ML estimates for known or invented materials (not first-principles results).

Calculations on Se-Ga-As glass (15 at.% Ga and 10 at.% As, balance Se) with ML-r²SCAN+D3 (remark: a learned potential made the glass) yield a predicted electronic gap not counting tail states of 1.37 eV.